Calculated results with some random noise added

approximate HSE06 gives a complex of an yttrium-for-hafnium substitution and a carbon-for-oxygen substitution in baddeleyite-type hafnium oxide an Eb for C_O^+3 + Y_Hf^-1 → (C_O–Y_Hf)^+2 (energy cost of separating the pair) of 1.25 eV.
approximate HSE06 gives Ca on Zr's site next to Ge on Zr's site in monoclinic ZrO2 (P21/c) an Eb for Ca_Zr^-2 + Ge_Zr^0 → (Ca_Zr–Ge_Zr)^-2 (energy cost of separating the pair) of 0.32 eV.
approximate HSE06 predicts that a complex of an interstitial fluorine atom and a tin-for-indium substitution in c-indium oxide (remark: F_i can rearrange into a lower defect) has an Eb for EF at the CBM (energy cost of separating the pair) of 0.14 eV.
approximate HSE06 gives a complex of an oxygen-for-carbon substitution and a boron-for-silicon substitution in 4H-silicon carbide (No. 186) an Eb for B_Si^-1 + O_C^+1 → (B_Si–O_C)^0 (energy cost of separating the pair) of 1.24 eV.
approximate HSE06 gives C on N's site next to Li on Ga's site in wurtzite GaN (P63mc) (remark: C_N–Li_Ga can rearrange into a lower defect) an Eb for C_N^+1 + Li_Ga^0 → (C_N–Li_Ga)^+1 (energy cost of separating the pair) of 2.78 eV.
approximate HSE06 predicts that O on N's site next to a vacancy of B in BN (F-43m) (remark: v_B(-3) may not be converged) has an Eb for O_N^+1 + V_B^-3 → (O_N–V_B)^-2 (energy cost of separating the pair) of 3.89 eV.
approximate HSE06 predicts that a complex of substitutional silicon and substitutional silicon in diamond (carbon) has an Eb for Si_C^0 + Si_C^0 + h⁺ → (Si_C–Si_C)^+1 (energy cost of separating the pair) of -2.5 eV.
approximate HSE06 gives a complex of a magnesium-for-aluminum substitution and a gallium-for-aluminum substitution in theta-alumina (No. 12) an Eb for Ga_Al^0 + Mg_Al^-1 → (Ga_Al–Mg_Al)^-1 (energy cost of separating the pair) of -0.28 eV.
approximate HSE06 predicts that a complex of a zirconium-for-gallium substitution and a beryllium-for-gallium substitution in beta-gallium oxide (No. 12) has an Eb for neutral pair from neutral constituents (energy cost of separating the pair) of 3.33 eV.
approximate HSE06 gives a complex of substitutional silicon and substitutional sulfur in diamond-cubic germanium an Eb for S_Ge^+1 + Si_Ge^0 → (S_Ge–Si_Ge)^+1 (energy cost of separating the pair) of 0.11 eV.
approximate HSE06 predicts that Al on Mg's site next to N on O's site in MgO (Fm-3m) has an Eb for Al_Mg^+1 + N_O^0 → (Al_Mg–N_O)^+1 (energy cost of separating the pair) of 0.13 eV.
approximate HSE06 predicts that a complex of substitutional sulfur and substitutional gold in c-silicon has an Eb for EF at the VBM (energy cost of separating the pair) of 1.21 eV.
approximate HSE06 gives a complex of an oxygen-site vacancy and a lanthanum-for-hafnium substitution in HfSiO4 (hafnium silicate) (No. 141) an Eb for EF at the VBM (energy cost of separating the pair) of 0.59 eV.
approximate HSE06 gives Hf on Si's site next to N on O's site in α-quartz SiO2 (P3221) an Eb for Hf_Si^0 + N_O^0 → (Hf_Si–N_O)^0 (energy cost of separating the pair) of 0.28 eV.
approximate HSE06 gives a complex of a native oxygen interstitial and a silicon-for-hafnium substitution in HfZrO4 (HZO) (No. 7) (ordered mixed crystal) (remark: the host may rearrange around O_i(+2)) an Eb for Si_Hf^0 + O_i^+2 → (Si_Hf–O_i)^+2 (energy cost of separating the pair) of 1.57 eV.